- silver bismuth fluoride (AgBi₂F₁₂) [No. 2], evaluated at temperature T = 300 K: ML-r2SCAN meta-GGA isotopically pure κ_ph 0.89 W/(m·K)
- Sr₃Dy₃TaC₂O₁₄ [No. 5], evaluated at temperature T = 300 K: ML-r2SCAN meta-GGA isotopically pure κ_ph 1.54 W/(m·K)
- Sr₂Si₅N₈ [No. 9], evaluated at temperature T = 300 K: ML-r2SCAN meta-GGA isotopically pure κ_ph 9.4 W/(m·K)
- Cu2GaBS4 [I-4]: ML-r2SCAN meta-GGA isotope-pure κ_ph at T = 300 K, averaged over directions (BTE, r2SCAN) 7.6 W/(m·K)